- La(111)/ZnO(112̄0) (wurtzite type) interface: ML-r2SCAN+rVV10 with HSE06 band edges n-type barrier height -0.25 eV
- Ag(001)/K-terminated KMgF₃(001) (cubic perovskite type) interface: ML-r2SCAN+rVV10 with HSE06 band edges n-type barrier height 5.30 eV